According to an ML model of the study of adsorption in HSE06 (starting from r2SCAN's structures), the (201) surface of Lu2Cu2In (space group P4/mbm) has a HSE06 ΔE_ads(S) of -2.87 eV. According to ML-r2SCAN+rVV10, Cs4Cu2Cd5S8 (space group Pnc2) has a direction-averaged phonon thermal conductivity of the isotopically pure crystal at room temperature from the Boltzmann transport equation with r2SCAN of 0.51 W m⁻¹ K⁻¹.